These calculated values have been blurred a little, so none is exact.

The approximate DFT-HSE06 value of the binding energy (positive if they attract) (Mg_Si(-1) + Si_N(+1) → Mg_Si–Si_N(0)) for a defect pair of a Si antisite on the N site and a Mg dopant on a Si site in β-Si3N4 is about 2.8 eV.
What does approximate DFT-r2SCAN give for the migration barrier (in all three dimensions) of H migration by the interstitial mechanism in ZnO (P63mc, wurtzite, charge +1)? 1.1 eV.
Approximate DFT-HSE06 puts the segregation energy (from the interior of GaAs) for Cu_i at the In0.25Ga0.75As/GaAs(001) heterointerface (1.56×10¹⁴/cm²) at about -0.15 eV.
The short answer is that the approximate DFT-r2SCAN segregation energy (from the interior of GaN) for F_i at the Al0.25Ga0.75N/GaN(0001) heterointerface (0.95×10¹⁴/cm²) is about -0.1 eV.
For Na on Mg's site next to interstitial H in MgO (Fm-3m), we find the approximate DFT-r2SCAN metastable transition level above valence band (-1/-2) to be 3.54 eV.
